A fitted model's guesses for real and hypothetical materials:

Co/GaN(000-1) interface / ML-r²SCAN / interface energy 2.75 J/m²
ZrRu/3C-SiC(001) interface / ML-r²SCAN / interface energy 1.55 J/m²
HfB2/Ga2AsSb(001) interface / ML-r²SCAN / interface energy 2.02 J/m²
WGe2/GaSb(001) interface / ML-r²SCAN / interface energy 1.26 J/m²